Machine-learning estimates, not calculations

[surrogate HSE06] monoclinic HfO2 in P21/c, I on O's site next to a vacancy of Hf: energy released by the reaction I_O(+1) + v_Hf(-2) → I_O–v_Hf(-1) = 5.21 eV
[estimated r2SCAN] ZrSiO4, interstitially diffusing Zn in the +2 charge state, zircon-type: rate-limiting migration barrier = 0.1 eV
[ML-predicted r2SCAN] θ-Al2O3, interstitially diffusing Fe [0]: migration barrier = 0.15 eV
[estimated HSE06] wurtzite AlN, Ge on Al's site next to P on Al's site: binding energy for all-neutral constituents = 1.06 eV
[ML-estimated HSE06] 4H-SiC, first-neighbour pair formed by P on the Si sublattice and In substituting for C (remark: shallow levels aren't counted): transition level for +2/+1 relative to the VBM = 0.42 eV
[ML-predicted HSE06] zinc-blende ZnTe, C_i-Zn_i pair: binding energy for C_i(-2) + Zn_i(0) → C_i–Zn_i(-2) = 0.8 eV
[ML-estimated HSE06] cubic GaAs, substitutional K on the Ga sublattice next to Mo on the Ga site: pair binding energy for a Fermi level at the conduction band's bottom = 0 eV
[ML-estimated HSE06] monoclinic ZrO2, nearest-neighbour configuration of the In-on-Zr substitution and substitutional Ba on the Zr site: defect-pair binding energy for Ba_Zr(+1) + In_Zr(-1) → Ba_Zr–In_Zr(0) = 0.96 eV
[ML-HSE06] diamond cubic Si in Fd-3m, interstitial Cl next to interstitial Cr: binding energy in the neutral charge state = 1.07 eV
[ML-HSE06] β-Si3N4, first-neighbour pair formed by interstitial Mn and Mg on the Si sublattice: binding energy of the complex formed via Mg_Si(-2) + Mn_i(+1) → Mg_Si–Mn_i(-1) = 1.91 eV
[estimated HSE06] α-Ge, single In atom replacing Ge directly beside the Mn_Ge substitutional defect: binding energy in the neutral charge state = 0.76 eV
[ML-estimated HSE06] tungstenite (WS2) in P63/mmc, Hf_W-Nb_W pair: binding energy, neutral complex from neutral partners = -0.05 eV